Neural-network predictions for real and hypothetical materials (not calculations).

ML-r²SCAN with HSE06's shift run on a-Si25.2Li4.9Sr3.8Al3.8O62.3 (remark: a learned potential made the glass; this method failed a lab check) finished: estimated Tauc bandgap Eg = 6.75 eV
ML-r2SCAN run on Ni5PdTi6 [Cmmm] finished: estimated E_gap = 0.00 eV